Estimated by a model fitted to DFT

* fcc Al (110)/orthorhombic CoAsS (010): surrogate r2SCAN+rVV10 (remark: this method failed a lab check: work of separation) work of separation per unit area 1.56 J/m²
* body-centered tetragonal In (001)/orthorhombic Y4C5 (110): surrogate r2SCAN+rVV10 work of separation per unit area 1.44 J/m²
* P-3m1 NiTe2(0001) on Im-3m W(110): surrogate r2SCAN+rVV10 work of separation per unit area 2.35 J/m²
* tetragonal WB (112)/rock-salt NdTe (100): surrogate r2SCAN+rVV10 work of separation per unit area 2.12 J/m²
* InSe (0001) (P-6m2)/tetragonal HfO2 (101): surrogate r2SCAN+rVV10 work of separation per unit area 0.29 J/m²
* Pm-3n Nb3Te(110) on F-43m AlP(110): surrogate r2SCAN+rVV10 (remark: this method failed a lab check: work of separation) work of separation per unit area 3.37 J/m²
* orthorhombic Cu2GeTe3 (010)/hexagonal LaGa2 (10-11): surrogate r2SCAN+rVV10 work of separation per unit area 1.32 J/m²
* tetragonal BaTiO3 (100)/cubic AlP (110): surrogate r2SCAN+rVV10 work of separation per unit area 1.08 J/m²